Estimates, from a fitted model

ML-estimated linear thermal expansion coefficient [10⁻⁶/K]
Cd3V2O8 | 10.9
SiP2H2O6 | 21.4
CaNdCoO₄ | 11.0
Sr₂NiAs₂ | 17.6
AlFe₂P₃O₁₂ [P6₃/m] | 6.5
CoNiGeO₄ | 9.6
Zr₀.₀₂Ta₀.₉₈B₁.₉₂ | 6.7
RbCaI₃ | 35.0
Hf₀.₉Y₀.₁C₀.₉₄ [Fm3̄m] | 7.1
LiSi₃ | 9.8
LaO₂ | 13.3
Pt3B | 8.3
CdIn₄As₄S | 5.6
Nd₂Ce₃N₆ | 9.7
Ti₂In₀.₉₂Mg₀.₀₈C | 9.3
V₅SiTe₂ | 11.8
Mg₀.₀₈Ti₀.₉₂ZrF₆.₅ | 1.6
Na₂F | 44.2
Tm₀.₁₈Y₁.₈₂O₃ | 8.5
CaAsTe₃ | 17.3
KSm(WO₄)₂ | 10.7
Sr₂B₅O₉F [Pnn2] | 13.9
K2NiCl4 | 37.2
KGd(TeS₄)₂ | 20.1
Hf₃Sn₀.₉₆Pb₀.₀₄O₈ | 4.7
TlAuBr₆ | 31.8
Ca₂Re₂O₇ [Fd3̄m] | 7.7
LaCr2B6 | 7.7
Er₃Rh₂C₆ | 8.7
CuICl | 23.0
Hf0.61Ta0.39C0.94 | 7.1
Al₂Ca₂FeO₁₂Te₂ | 7.5